orthorhombic PtSi(011) contact on MoSi2-type OsAl2(001) by ML-r2SCAN+rVV10 with HSE06 band edges (remark: this method failed a lab check) → n-type barrier height 0.5 eV
orthorhombic BaPd(010) contact on cubic BaO(100) by ML-r2SCAN+rVV10 with HSE06 band edges (remark: this method failed a lab check) → n-type barrier height 0.2 eV
orthorhombic Ni2Si(101) contact on trigonal Te(10-10), coincidence cell 2 by ML-r2SCAN+rVV10 with HSE06 band edges (remark: this method failed a lab check) → n-type barrier height 0.3 eV
P21/m Ta2Se3(10-1) on P63mc ZnO(10-10) by ML-r2SCAN+rVV10 with HSE06 band edges (remark: this method failed a lab check) → n-type barrier height 0.3 eV
rhombohedral MoB2(01-12) contact on hexagonal CdSe(10-10) by ML-r2SCAN+rVV10 with HSE06 band edges (remark: this method failed a lab check) → n-type barrier height 0.0 eV
Fd-3m LaRu2(110) on P63/mmc Al5C3N(0001) by ML-r2SCAN+rVV10 with HSE06 band edges (remark: this method failed a lab check) → n-type barrier height 0.7 eV
cubic Ti2C(100) contact on tetragonal CaMoO4(101) by ML-r2SCAN+rVV10 with HSE06 band edges (remark: this method failed a lab check) → n-type barrier height 0.4 eV
rutile-type IrO2(100) contact on monoclinic LaNbO4(010) by ML-r2SCAN+rVV10 with HSE06 band edges (remark: this method failed a lab check) → n-type barrier height 2.5 eV
hexagonal Co(0001) contact on cubic InSb(111)A by ML-r2SCAN+rVV10 with HSE06 band edges (remark: this method failed a lab check) → n-type barrier height 0.0 eV
monoclinic MoO2(010) contact on cubic BeS(110) by ML-r2SCAN+rVV10 with HSE06 band edges (remark: this method failed a lab check) → n-type barrier height 2.4 eV
P63/mcm Sc5Si3(10-10) on R-3c AlF3(0001) by ML-r2SCAN+rVV10 with HSE06 band edges (remark: this method failed a lab check) → n-type barrier height 2.7 eV
body-centered cubic Nb(110) contact on tetragonal ScVO4(101) by ML-r2SCAN+rVV10 with HSE06 band edges (remark: this method failed a lab check) → n-type barrier height 0.3 eV